# Output of a DFT surrogate for materials that may not exist

Compound; Symmetry; Method; Energy width ΔE of the hyperbolic window [eV]
TiCdP; R-3m; ML-r²SCAN; 0.000
Ca₂Cu₃Ni₄Ti₂; Fmm2; ML-r²SCAN; 0.000
GeNi₆Pt₂; C2/m; ML-r²SCAN; 0.000
ScY₆Zn₅; Cmmm; ML-r²SCAN; 0.000
La₂RuZn; P2₁/m; ML-r²SCAN; 0.000
CuIrNb₂; Pmc2₁; ML-r²SCAN; 0.000
Pd5ZnCo2; Pbam; ML-r²SCAN; 0.000
CaMg₂P; Cm; ML-r²SCAN; 0.054
FeIn₂Ti₂; I4₁/amd; ML-r²SCAN; 0.000
CaGa₂NiSn₅Y₂; I4mm; ML-r²SCAN; 0.000
Pt3Rh2Au4; C2/m; ML-r²SCAN; 0.000
B₄BiSn; Pmmn; ML-r²SCAN; 0.198